Properties predicted by machine learning for real and hypothetical materials

formula  symmetry  system  method  remark  result
PO(AsO₄)  Cc  (010) slab  ML-r2SCAN  -  ionisation energy 9.09 eV
Ta₃Ti₅Nb₁₈Si₁₀  Cmmm  -  ML-r2SCAN  -  G 82 GPa
MnAl₂Si  P6₃/mmc  (101̄0) slab  an ML model of the study of adsorption in HSE06 (starting from r²SCAN's structures)  -  ΔE_S* (HSE06) -1.60 eV
cubic SrS(100)/trigonal SiO₂(011̄1) interface  -  -  ML-r²SCAN+rVV10 with HSE06 band edges  -  barrier height for holes going from SrS to SiO₂ 2.68 eV
CrCaGa₂  Pnma  -  ML-r²SCAN+rVV10  -  G 40.7 GPa
film of hexagonal Mg(0001) on chalcopyrite MgGeAs₂(110)  -  -  ML-r²SCAN+rVV10 with HSE06 band edges  this method failed a lab check  n-type Schottky barrier 0.56 eV
fcc Cu(100) on tetragonal Fe₂B(101)  -  -  ML-r²SCAN+rVV10  this method failed a lab check  work of separation (WoS) 3.46 J m-2
CaSeO₄  Pna2₁  -  ML-DD-r²SCANH with spin-orbit coupling  -  estimated E_gap 7.89 eV
SrIF₅  P1̄  -  ML-PBE0  -  estimated E_gap 5.70 eV
Ni2GeSe3  P-3m1  (10-10) surface  ML-r²SCAN+rVV10  -  surface energy σ 0.62 J m-2
film of Cr(110) on trigonal boria-structured B₂O₃(011̄1)  -  -  ML-r²SCAN+rVV10 with HSE06 band edges  -  n-type Schottky barrier 3.23 eV
amorphous Si65N26Ga9 at 2.894 g/cm³  -  -  ML-r2SCAN  a learned potential made the glass  static dielectric constant 16.7
film of hexagonal Ti(101̄0) on orthorhombic CaH₂(100)  -  -  ML-r²SCAN+rVV10 with HSE06 band edges  this method failed a lab check  n-type Schottky barrier 1.01 eV
LaIrAu₂  Cmcm  -  ML-r2SCAN  -  estimated E_gap 0.00 eV
Y₂Cu₂O₅  Pbam  -  ML-r2SCAN  -  B0 140 GPa
La₂NiSiO₆  R3̄  (011̄2) slab, from the bulk band edges  ML-HSE06  -  ionisation energy 5.39 eV
Ti₃Ga/a-HfO₂ interface  -  -  ML-r2SCAN  a learned potential made the glass; this method failed a lab check  metal gate effective work function 3.60 eV
TaTiCoTeO₈  P4₂nm  (110) slab  ML-r2SCAN  -  ionisation energy 6.56 eV
BaZnAl2S5  Pna21  S vacancy, in the growth that favours it most  ML-r²SCAN+rVV10 with HSE06 band edges  further charges may be stable  defect formation energy E^f for a mid-gap Fermi level 1.59 eV
In₀.₆₂₅Al₀.₃₇₅As₀.₃₇₅P₀.₆₂₅/Al₀.₆₂₅Ga₀.₃₇₅As₀.₅Sb₀.₅ heterojunction, (001) orientation, at the in-plane lattice constant of InP  -  -  ML-HSE06+SOC  this method failed a lab check  barrier height for holes going from In₀.₆₂₅Al₀.₃₇₅As₀.₃₇₅P₀.₆₂₅ to Al₀.₆₂₅Ga₀.₃₇₅As₀.₅Sb₀.₅ -0.53 eV
CaAu₃Sn₂  C2/m  (103) slab  ML-r2SCAN  -  work function 4.16 eV
Y₅O₄  I4/m  (110) slab  ML-PBEsol  -  work function 2.74 eV
Ac6P2SeAs3  C2/m  -  ML-HSE06  -  estimated E_gap 0.00 eV
BaLaCu₂P₂  P6₃/mmc  -  ML-r2SCAN  -  ΔEf -1.05 eV/atom
amorphous Al₀.₆₈Si₀.₁₇Sr₀.₁₅Ox  -  -  ML-r2SCAN  a learned potential made the glass  estimated gap with tail states 4.19 eV
Ca  Im3̄m  dilute limit of Si doping  ML-r2SCAN  -  heat of solution with respect to the pure elemental solute -0.38 eV
CaLaSi₂  Cmcm  -  ML-r2SCAN  -  B0 61 GPa
ordered Mg₀.₂₅Zn₀.₇₅O  Cm  lithium on the magnesium site  ML-DD-RSH-CAM  further charges may be stable  (0/−) defect level above the top of the valence band 1.73 eV
Ca3Zn2Sn  Cmmm  -  ML-r2SCAN  -  G 25.1 GPa
HfSe3  P21/m  Cl on Se's site, in the growth that favours it most  ML-r²SCAN+rVV10 with HSE06 band edges  further charges may be stable  defect formation energy E^f for a mid-gap Fermi level 0.65 eV
Zr₅Ge₃ deposited on InGaAs₂(110)  -  -  ML-r²SCAN with HSE06 band edges  this method failed a lab check  n-type Schottky barrier -0.13 eV
ordered ZnSn₀.₅Si₀.₅As₂  I4̄  (210) slab  ML-r²SCAN+rVV10  -  surface energy σ 0.90 J m-2